Estimates, from a fitted model

For each compound: ML-estimated band gap [eV]; ML-estimated linear coefficient of thermal expansion [10⁻⁶/K]; ML-estimated bulk modulus [gigapascals]; ML-estimated enthalpy of formation [eV/atom]
BiFeS2: 0.51 15.0 51 -0.43
MgCaP2O7: 7.92 9.1 100 -3.01
Cs2Ti0.54Sn0.46I6 (Fm-3m): 1.00 37.9 11 -1.19
Sr0.25Cd0.75Y2Se4 (Pnma): 2.07 9.8 59 -1.83
OSe: 3.07 32.3 19 -0.55
LiNa2SbS3 (P21/c): 2.54 25.7 24 -1.05
MoTlClO3: 2.97 24.1 29 -1.64
Ta2Tl2CeS7: 1.03 14.3 41 -1.19
Cd4RbP3: 1.06 21.0 40 -0.30
Ag3Sb5Cl6F22: 2.80 26.7 18 -1.86
HgScCsSe3: 2.17 18.9 28 -1.31
SnH5CI1.99Br1.01N2: 1.81 27.6 10 -0.33
HfGd2ZnS6: 1.87 11.7 80 -1.89
Cu2GeSe2.9O0.1: 0.94 9.5 64 -0.31
Al0.9Fe0.1HO2: 3.97 8.4 130 -2.47
Sn7Ga3Cs3S20: 2.76 13.8 24 -0.83
Tl2Ce3KS6: 2.03 14.3 42 -1.85
AlGaCaS4: 4.11 12.3 44 -1.51
Ca0.2Fe0.8MnSe2: 1.16 11.8 49 -0.75
NiAg2MnO4: 1.21 9.5 130 -1.13
Rb2RuN2: 0.70 24.8 34 -0.18
CuCeSiSe4: 1.94 11.1 47 -1.14
P2Pb3Se8: 1.63 17.1 30 -0.34
GaSrGeF: 0.90 18.0 60 -1.80